Estimates, from a fitted model

# ML-estimated modulus of elasticity [GPa]; ML-estimated thermal conductivity [W/(cm K)]; ML-estimated Debye temperature Θ_D [K]; ML-estimated enthalpy of formation from the elements [eV/atom]; ML-estimated average volume per atom [Å³]
K2P3H27N8 [P21/m] | 17 0.018 300 -0.30 10.62
Sc0.6Nb0.4C [Fm-3m] | 370 0.27 740 -0.82 12.05
AlCa$_{2}$Ni$_{9}$ [P6/mmm] | 160 0.31 410 -0.24 13.97
Cd$_{2}$Zr | 110 0.21 240 -0.22 21.0
BaLaO$_{4}$Rh | 140 0.020 360 -2.63 14.78
Bi$_{1.05}$Sb$_{0.95}$Te$_{3}$ | 49 0.012 160 -0.13 32.7
Ti5In3 [P63/mcm] | 110 0.031 290 -0.25 19.09
AsNd₂Si | 110 0.059 300 -1.25 25.7